interface of NaTaO₃ with Ag₀.₅K₀.₅NbO₃ (substrate: BaSnO₃(001)); an ML model of a dielectric-dependent hybrid+SOC (remark: this method failed a lab check); valence band offset ΔEv (positive if lower in K₀.₅Ag₀.₅NbO₃): -0.30 eV
Ba0.5Pb0.5Hf0.75Ge0.25O3/Ba0.5Pb0.5TiO3 on NdScO3(001); an ML model of a dielectric-dependent hybrid+SOC (remark: this method failed a lab check); valence band offset ΔEv (positive if lower in Ba₀.₅Pb₀.₅TiO₃): -0.33 eV
interface of Sr₀.₅Ca₀.₅Zr₀.₇₅Hf₀.₂₅O₃ with PbTi₀.₂₅Sn₀.₇₅O₃ (substrate: NaTa₀.₂₅Nb₀.₇₅O₃(001)); an ML model of a dielectric-dependent hybrid+SOC (remark: this method failed a lab check); valence band offset ΔEv (positive if lower in PbSn₀.₇₅Ti₀.₂₅O₃): -1.09 eV
CaZr0.25Hf0.75O3/AgTaO3 on AgTa0.75Nb0.25O3(001); an ML model of a dielectric-dependent hybrid+SOC (remark: this method failed a lab check); valence band offset ΔEv (positive if lower in AgTaO₃): -0.96 eV